Rough figures, taken from calculations and perturbed at random

bixbyite Sc$_{2}$O$_{3}$, vacancy-assisted diffusion of substitutional calcium on scandium sites, net charge -4
functional: approximate r²SCAN
remark: The guest and the vacancy have formal charges of one sign, so they may repel, and be kept together only by the definition
three-dimensional migration energy: 2.78 eV